Approximate values from a learned model for real and hypothetical materials (not first-principles results)

Task: estimate the ML-DFT (r2SCAN) result for ScHfIr2Sb2 in Pmn21.
Answer: longitudinal sound speed 4.48 km/s

Task: estimate the ML-r2SCAN+rVV10 result for Tl2Sn2S5 in C2/c, no. 15.
Answer: longitudinal sound speed 2.94 km/s

Q: What does ML-r2SCAN+rVV10 give for PtOSe in P3m1, no. 156?
A: The longitudinal sound speed is 3.48 km/s.

Q: What does ML-DFT (r2SCAN) give for Zr3Ta4Al2CrW6 in C2/m?
A: The longitudinal sound speed is 4.73 km/s.